Surrogate-model predictions

P-6m2 ZrTe(10-11) on I4/mmm Y2BiO2(103); surrogate r2SCAN+rVV10; work of separation 1.57 J/m²
R-3m Sr2NI(11-20) on P63/mmc InSe(0001); surrogate r2SCAN+rVV10; work of separation 0.33 J/m²